According to ML-PBEsol+U, K3Li3Mg4Ir2O12 [C2/m] has an ε_s of 14.4. At the ML-HSE06+SOC level, the GaAs1−xPx (x = 0.3125)/AlxGa1−xP (x = 0.25) interface (substrate: GaP(110)) (remark: this method failed a lab check) shows a CBO (Al0.25Ga0.75P relative to GaAs0.6875P0.3125) of 0.03 eV. According to ML-r2SCAN+rVV10, Hf0.87Mg0.13O1.73N0.09 glass (remark: a learned potential made the glass) has a Young's modulus of elasticity of 151 GPa. At the ML-HSE06 level, Ti6Ge9W14 [Pnma, No. 62] shows a predicted E_gap of 0.00 eV. At the ML-r2SCAN+U level, the (100) surface of BaFeP2O7 [P21/c] (from the bulk band edges) shows an ionization energy of 3.83 eV. At the ML-r2SCAN with HSE06's shift level, amorphous Ta52Ti44Bi4 oxide (remark: a learned potential made the glass; this method failed a lab check) shows a predicted optical gap E_opt from Tauc extrapolation of 4.21 eV. At the ML-r²SCAN level, the a-SiO2/a-HfO2 interface with C–W oxide interlayer (cation ratio 75:25) (remark: a learned potential made the glass; this method failed a lab check; the HfO2 is largely crystalline) shows a ΔVt of -0.447 V. At the ML-HSE06 level, SrNp(PO4)2 [R3c, No. 161] shows a predicted E_gap of 3.71 eV.